Estimated by a model fitted to DFT

| Crystal | Space group | Case | Method | Result |
|---|---|---|---|---|
| β-Si3N4 | - | As on Si's site next to Ge on Si's site | surrogate HSE06 | binding energy in the neutral charge state 0.04 eV |
| cubic Y2O3 | - | Be on Y's site next to Nb on Y's site | ML-HSE06 | complex binding energy for total charge +1 1.03 eV |
| zinc-blende CdTe | - | Ba on Cd's site next to interstitial Cl | ML-predicted HSE06 | fixed-charge binding energy (q = -1) 0.26 eV |
| quartz-type GeO2 | - | 1NN complex of interstitial Be with In substituting for Ge | ML-predicted HSE06 | Fermi-level-dependent binding energy at mid-gap 2.09 eV |
| monoclinic HfO2 | - | indium replacing a hafnium atom next to an extra, interstitial oxygen atom | ML-HSE06 | binding energy (positive if they attract) (Fermi level at the host's own trapped hole's level) 0.45 eV |
| α-quartz SiO2 | - | nearest-neighbor pair of a phosphorus atom occupying a silicon site and a barium atom occupying a silicon site | ML-HSE06 | binding energy of the -3 complex 0.06 eV |
| monoclinic ZrO2 | - | Se_O-Ni_i complex | surrogate HSE06 | binding energy of the neutral pair 0.51 eV |
| wurtzite ZnO | P63mc | complex of gallium replacing a zinc atom and lutetium in place of one zinc atom | ML-HSE06 | complex binding energy with E_F at mid-gap -0.44 eV |
| wurtzite GaN | - | complex of Na substituting for Ga and interstitial Fe | ML-predicted HSE06 | binding energy (positive if they attract) (Na_Ga(-2) + Fe_i(+1) → Na_Ga–Fe_i(-1)) 1.64 eV |
| silicon | - | As on the Si sublattice and Mn at an interstitial site on neighbouring sites | surrogate HSE06 | energy released by the reaction As_Si(+1) + Mn_i(0) → As_Si–Mn_i(+1) 0.08 eV |
| 4H-SiC | P63mc | Ti on Si's site next to vanadium (V, which isn't a vacancy) on Si's site | estimated HSE06 | binding energy (positive if they attract) (between neutral defects) 0.21 eV |
| InGaZnO4 | P2/m | Sc in place of one Ga atom beside Mg in place of one Ga atom, an ordered alloy | ML-estimated HSE06 | binding energy with pair and constituents neutral 0.05 eV |